Surrogate-model predictions

formula; symmetry; case; functional; result
alpha-quartz GeO2; P3121; B_Ge-Na_i pair; surrogate HSE06; charge-conserving binding energy for B_Ge(-1) + Na_i(+1) → B_Ge–Na_i(0) 1.21 eV
ceria (CeO2); Fm-3m; nearest-neighbour configuration of a single Be atom replacing Ce and the Se-on-O substitution; ML-predicted HSE06; energy lowering upon pairing, Be_Ce(-2) + Se_O(+2) → Be_Ce–Se_O(0) 2.5 eV
rutile SnO2; -; C_Sn substitutional defect directly beside N at an interstitial site; ML-estimated HSE06; binding energy of the pair in charge state +2 2.33 eV
silicon; -; nearest-neighbor pair of an extra, interstitial nitrogen atom and a Li_i interstitial; ML-predicted HSE06; pair binding energy at total charge +1 0.68 eV
diamond-cubic Ge; Fd-3m; nearest-neighbor pair of a Cr_i interstitial and substitutional In on the Ge sublattice; ML-HSE06; binding energy (positive if they attract) (Fermi level at mid-gap) 0.55 eV
orthorhombic Si2N2O; -; Te_O-V_Si pair; surrogate HSE06; Fermi-level-dependent binding energy at the valence band's top 7.29 eV
hexagonal La2O3; -; As_O-N_O complex; ML-HSE06; binding energy, neutral complex from neutral partners 1.37 eV
β-Ga2O3; -; vacancy on the Ga sublattice directly beside a vacancy on the Ga sublattice; surrogate HSE06; defect-pair binding energy for v_Ga(-2) + v_Ga(-1) → v_Ga–v_Ga(-3) 0.19 eV